Machine-learning estimates, not calculations

formula	functional	remark	interfacial work of separation [J m⁻²]
orthorhombic Y₃Ge₄(001) on top of orthorhombic PtSi(101)	surrogate r2SCAN+rVV10	-	2.28
P2/c GdTaO4(010) on P63/mmc InSe(0001)	surrogate r2SCAN+rVV10	-	0.29
α-Pa(110) on top of orthorhombic NiSi(011)	surrogate r2SCAN+rVV10	-	3.86
tetragonal BaAu₂O₄(110) on top of trigonal CaI₂(0001)	surrogate r2SCAN+rVV10	-	0.2
P6/mmm LaCu2(10-10) on Pm-3m TiRe(110)	surrogate r2SCAN+rVV10	-	3.69
F-43m GaAs(110) on Cmcm TlI(001)	surrogate r2SCAN+rVV10	-	0.37
perovskite SrBiO₃(010) on top of monoclinic TiS₃(101̄)	surrogate r2SCAN+rVV10	-	0.83
orthorhombic Hf₃AlN(010) on top of Heusler Co₂MnGe(110)	surrogate r2SCAN+rVV10	-	4.17
C2/c CaGa4O7(100) on I-42d CaGeN2(101)	surrogate r2SCAN+rVV10	-	2.7
P-62m Pd2Ge(11-21) on I4/mcm Ta5Ge3(110)	surrogate r2SCAN+rVV10	-	3.65
Pm-3m NdZn(110) on C2/m As2Te3(201)	surrogate r2SCAN+rVV10	this method failed a lab check: work of separation	1.78
TaN(101̄1) [P6̄2m] on top of bcc K(110)	surrogate r2SCAN+rVV10	-	1.06